Properties predicted by machine learning for real and hypothetical materials (not calculations).

At the ML-RPBE level, Ge3Er8Bi5Au24(20-1) surface (space group Cm) shows a ΔE_COOH* (RPBE) of -0.71 eV.

According to ML-RPBE, the (111) surface of CoCu2 (space group Fm-3m) has a RPBE adsorption energy of H of -0.27 eV.

At the ML-RPBE level, Ta2Ir(111) surface (space group I4/mcm) shows a RPBE adsorption energy of H of -0.81 eV.

According to an ML model of the study of adsorption in HSE06 (starting from r2SCAN+rVV10's structures), BaBi2Se4(011) surface (space group Imma) has an energy of adsorption of CO from the Heyd–Scuseria–Ernzerhof (HSE06) functional of -0.17 eV.

According to an ML model of the study of adsorption in HSE06 (starting from r2SCAN's structures), BaIrSb(10-11) surface (space group P-6m2) has an energy of adsorption of NH3 from the Heyd–Scuseria–Ernzerhof (HSE06) functional of -0.83 eV.

At the ML-RPBE level, Zr6SnC(0001) surface (space group R-3) shows a ΔE_CO* (RPBE) of -2.96 eV.

At the ML-BEEF-vdW, on RPBE's structures level, LaPS(001) surface (space group Pnma) shows an adsorption energy ΔE_H calculated with the BEEF-vdW functional of 0.90 eV.

According to an ML model of the study of adsorption in HSE06+D4 (starting from r2SCAN+rVV10's structures), the (01-15) surface of ReBr3 (space group R-3m) has a CO adsorption energy (HSE06+D4) of -0.41 eV.

At the ML-RPBE level, Pd3Cu2Si(401) surface (space group Cmmm) shows a RPBE adsorption energy of H of -0.21 eV.

According to an ML model of the study of adsorption in HSE06 (starting from r2SCAN's structures), the (212) surface of Zr7Pb8 (space group P-1) has an energy of adsorption of CO from the Heyd–Scuseria–Ernzerhof (HSE06) functional of -2.25 eV.

At the ML-RPBE level, YPdSb2(001) surface (space group P4/nmm) shows a RPBE adsorption energy of N of 0.31 eV.

At the ML-DFT (r2SCAN) level, RhPt3Sn4(001) surface (space group P2/m) shows a meta-GGA (r2SCAN) adsorption energy for *Cl of -0.90 eV.